Estimated by a model fitted to DFT

compound; theory; remark; work of separation [J/m²]
I-42d CuGaS2(101) on R-3m NiBr2(0001); surrogate r2SCAN+rVV10; -; 0.2
orthorhombic Hf3AlN(001) with a cubic BaMoO3(111) overlayer; surrogate r2SCAN+rVV10; -; 2.7
Cu(001) on diamond-structured C(110); surrogate r2SCAN+rVV10; this method failed its lab check; 3.3
trigonal SrMg2Sb2(10-11) with a cubic KBr(100) overlayer; surrogate r2SCAN+rVV10; -; 0.4
orthorhombic Ag3Sn(100) with a hexagonal Nb4AlC3(0001) overlayer; surrogate r2SCAN+rVV10; -; 3.6
tetragonal TiAlN2(001) [rock salt (100)] with a C11b TaNi2(112) overlayer; surrogate r2SCAN+rVV10; -; 3.8
Pm-3n V3Sn(111) on P42/mmc PtS(100); surrogate r2SCAN+rVV10; this method failed a lab check: work of separation; 3.8
Ir(111) on WC-terminated W2C(110); surrogate r2SCAN+rVV10; this method has passed no lab check, and failed one on pairs that react; 4.6
cubic ZrIr3(111) with a MAX-phase Ti2GaN(0001) overlayer; surrogate r2SCAN+rVV10; -; 5.5
In(101) on B-ended ScB2(0001) (aluminium diboride structure); surrogate r2SCAN+rVV10; this method has passed no lab check, and failed one on pairs that react; 2.4
Ba(110) on YB2(10−11) (aluminium diboride structure); surrogate r2SCAN+rVV10; this method has passed no lab check, and failed one on pairs that react; 1.4
B1 MgO(100) with a tetragonal Ni2B(101) overlayer; surrogate r2SCAN+rVV10; this method failed a lab check: work of separation; 1
hexagonal Ti(10-11) with a cubic YIr2(110) overlayer; surrogate r2SCAN+rVV10; -; 5.4
I41/amd Sn(100) on Fm-3m CdF2(111); surrogate r2SCAN+rVV10; this method failed a lab check: work of separation; 0.5
cubic ZnS(110) with a B2 YbIn(111) overlayer; surrogate r2SCAN+rVV10; this method failed a lab check: work of separation; 1.2
hexagonal Sc5Si3(0001) with a CaF2-type NiSi2(111) overlayer; surrogate r2SCAN+rVV10; -; 2.7
Rh(001) on TaN(10−11) (ε-TaN structure); surrogate r2SCAN+rVV10; this method has passed no lab check, and failed one on pairs that react; 4.2
rosiaite-type PbSb2O6(11-20) with a hexagonal SrAgP(10-10) overlayer; surrogate r2SCAN+rVV10; -; 1
tetragonal V3B2(100) with a MgCu2-type YPt2(110) overlayer; surrogate r2SCAN+rVV10; -; 4.3
monoclinic BeP2(11-1) with a fcc Cu(100) overlayer; surrogate r2SCAN+rVV10; this method failed a lab check: work of separation; 1.9
rhombohedral BaTiO3(11-20) with an orthorhombic CaZrO3(010) overlayer; surrogate r2SCAN+rVV10; -; 1.4
Fm-3m Ir(100) on Pmmn TaNi3(100); surrogate r2SCAN+rVV10; -; 5.7
cubic ScAl3(100) with a hexagonal VP(10-10) overlayer; surrogate r2SCAN+rVV10; -; 2.4
hexagonal SrAs(10-10) with a cubic BaSnO3(100) overlayer; surrogate r2SCAN+rVV10; -; 2
tetragonal Ba2PbO4(110) with a cubic NiAl(110) overlayer; surrogate r2SCAN+rVV10; this method failed a lab check: work of separation; 2
orthorhombic InS(010) with a hexagonal Re(0001) overlayer; surrogate r2SCAN+rVV10; this method failed a lab check: work of separation; 2.7
trigonal CaI2(0001) with an orthorhombic NiGe(101) overlayer; surrogate r2SCAN+rVV10; this method failed a lab check: work of separation; 0.2
monoclinic As2Se3(010) with a tetragonal TiAlN2(001) [rock salt (100)] overlayer; surrogate r2SCAN+rVV10; this method failed a lab check: work of separation; 1.1
body-centered cubic K(110) with a cubic LaPt2(110) overlayer; surrogate r2SCAN+rVV10; -; 0.9
trigonal SrGeTeO6(0001) with a trigonal MgBr2(0001) overlayer; surrogate r2SCAN+rVV10; -; 0.3
P63/mmc AuSn(10-10) on I4/mcm TlInTe2(110); surrogate r2SCAN+rVV10; this method failed a lab check: work of separation; 0.9
cubic perovskite RbGeI3(110) with an orthorhombic MgB7(010) overlayer; surrogate r2SCAN+rVV10; -; 1.4